Properties predicted by machine learning for materials that may not exist (not calculations):

compound & symmetry & method & highest polar longitudinal optical phonon frequency [cm-1] \\
\hline
YInHfS$_{4}$ & Cmcm & ML-r2SCAN & 360 \\